# Predictions of a model fitted to DFT for possibly hypothetical materials (not simulated directly)

[ML-r2SCAN meta-GGA] U4Te4AsP3 (P-1): reflection dip wavelength λ_dip = 533 nm
[ML-r2SCAN meta-GGA] MgRu2Rh9 (P4/mmm): reflection dip wavelength λ_dip = 449 nm
[ML-r2SCAN meta-GGA] Y6AgP2Se3 (C2/m): reflection dip wavelength λ_dip = 506 nm
[ML-r2SCAN meta-GGA] BaAg2MnSe4 (P4/mmm): reflection dip wavelength λ_dip = 599 nm
[ML-r2SCAN meta-GGA] La3Y4Te8 (C2/m): reflection dip wavelength λ_dip = 651 nm
[ML-r2SCAN meta-GGA] LiGa4PbAs3 (P-43m): reflection dip wavelength λ_dip = 515 nm
[ML-r2SCAN meta-GGA] Y5AlO6 (C2/m): reflection dip wavelength λ_dip = 534 nm
[ML-r2SCAN meta-GGA] Li2ZnSc (Fm-3m): reflection dip wavelength λ_dip = 509 nm
[ML-r2SCAN meta-GGA] Hg3PdV4 (Pmmm): reflection dip wavelength λ_dip = 592 nm
[ML-r2SCAN meta-GGA] Ti2AgMg (P63/mmc): reflection dip wavelength λ_dip = 516 nm
[ML-r2SCAN meta-GGA] La2Pd3MgSn4 (P-4m2): reflection dip wavelength λ_dip = 484 nm
[ML-r2SCAN meta-GGA] SrHf3Zn11Au6 (R3m): reflection dip wavelength λ_dip = 473 nm
[ML-r2SCAN+rVV10] CaAu2As (Amm2): reflection dip wavelength λ_dip = 594 nm
[ML-r2SCAN meta-GGA] MgTiNiPd (F-43m): reflection dip wavelength λ_dip = 568 nm
[ML-r2SCAN meta-GGA] CrSn2 (Fddd): reflection dip wavelength λ_dip = 467 nm
[ML-r2SCAN meta-GGA] V5W4F (P-1): reflection dip wavelength λ_dip = 433 nm
[ML-r2SCAN meta-GGA] Y3Cu4Ge4 (P42/mcm): reflection dip wavelength λ_dip = 567 nm
[ML-r2SCAN meta-GGA] YPd3Ge (I4mm): reflection dip wavelength λ_dip = 531 nm
[ML-r2SCAN meta-GGA] Cu5Ga4Ge (P4/mmm): reflection dip wavelength λ_dip = 564 nm
[ML-r2SCAN meta-GGA] ErNi3B2 (P6/mmm): reflection dip wavelength λ_dip = 420 nm
[ML-r2SCAN meta-GGA] N2Ru2Pd (Immm): reflection dip wavelength λ_dip = 478 nm
[ML-r2SCAN+rVV10] Y4NbCu2Bi9 (P-4m2): reflection dip wavelength λ_dip = 525 nm
[ML-r2SCAN meta-GGA] Ta2AgC (P63/mmc): reflection dip wavelength λ_dip = 444 nm
[ML-r2SCAN+rVV10] Ba2PtBiAs (P21/m): reflection dip wavelength λ_dip = 494 nm
[ML-r2SCAN meta-GGA] TiAgAuZn (Amm2): reflection dip wavelength λ_dip = 440 nm
[ML-r2SCAN meta-GGA] Pd3Zn2 (P4/mbm): reflection dip wavelength λ_dip = 502 nm
[ML-r2SCAN meta-GGA] Ta3Ti2Mn4Al6V (Imma): reflection dip wavelength λ_dip = 480 nm
[ML-r2SCAN meta-GGA] Y3CuCr8 (R3m): reflection dip wavelength λ_dip = 474 nm
[ML-r2SCAN meta-GGA] Sc5Hf3S (P63/mcm): reflection dip wavelength λ_dip = 588 nm
[ML-r2SCAN meta-GGA] SrMnInRuAu2 (R3m): reflection dip wavelength λ_dip = 521 nm
[ML-r2SCAN meta-GGA] SrY2NiGe4Rh (I4/m): reflection dip wavelength λ_dip = 466 nm
[ML-r2SCAN meta-GGA] SrCu4Si2 (I4/mcm): reflection dip wavelength λ_dip = 646 nm